A fitted model's guesses for materials that may not exist.

[ML-r2SCAN+rVV10] orthorhombic MnLiP (space group Pbam): effective mass of holes = 1.10 m_0
[ML-hybrid DFT (HSE06)] rhombohedral NaSn6P24AlTe32 (space group R3m): predicted E_g = 0.80 eV